Estimated by a model fitted to DFT

formula  space group  system  method  result
cubic InP  F-43m  Al_In-Sc_In complex  ML-predicted HSE06  binding energy evaluated at the valence band's top -0.04 eV
α-quartz GeO₂  P3₁21, trigonal  pair made of an interstitial H atom and an interstitial vanadium atom  estimated HSE06  association energy (> 0 is attractive) for Hᵢ[+1] + vanadiumᵢ[0] -> (Hᵢ-vanadiumᵢ)[+1] 1.48 eV
wurtzite GaN  -  S on N's site next to interstitial F  ML-HSE06  binding energy with pair and constituents neutral 3.19 eV
monoclinic HfO2  -  N occupying one O site immediately neighbouring interstitial Cr  ML-HSE06  defect-pair binding energy for N_O(0) + Cr_i(+3) → N_O–Cr_i(+3) 1.6 eV
zinc-blende BAs  -  complex of As on the B sublattice and a single Ga atom replacing B at nearest-neighbour separation  ML-estimated HSE06  fixed-charge binding energy (q = 0) 0.05 eV
HfZrO4  Pc  Al atom occupying a Zr site paired with Ge at a Hf site, an ordered alloy  estimated HSE06  binding energy of the neutral pair 0.34 eV
cubic diamond (C)  -  1NN complex of the Ag_C substitutional defect with the Be_C substitutional defect  surrogate HSE06  binding energy evaluated at mid-gap 4.2 eV
wurtzite BeO  -  Ag occupying one Be site as a nearest neighbour of an extra Li atom between lattice sites  estimated HSE06  binding energy (positive if they attract) (Ag_Be(0) + Li_i(+1) → Ag_Be–Li_i(+1)) 0.38 eV
β-Si3N4  -  Al at a site normally held by Si immediately neighbouring an extra Li atom between lattice sites  ML-estimated HSE06  binding energy with pair and constituents neutral 5.33 eV
CuAu-I ordered InGaAs2  P-4m2  P_As-Si_Ga pair, an ordered alloy  ML-estimated HSE06  pair binding energy at total charge +1 -0.01 eV
orthorhombic Si2N2O  -  P_Si-Re_Si pair  ML-estimated HSE06  binding energy (positive if they attract) (P_Si(+1) + Re_Si(-1) → P_Si–Re_Si(0)) 1.44 eV
cubic magnesium oxide  Fm-3m  pair made of a Ba-on-Mg substitution and the vanadium interstitial  ML-estimated HSE06  binding energy (positive if they attract) (Ba_Mg(0) + vanadium_i(0) + e⁻ → Ba_Mg–vanadium_i(-1)) 0.43 eV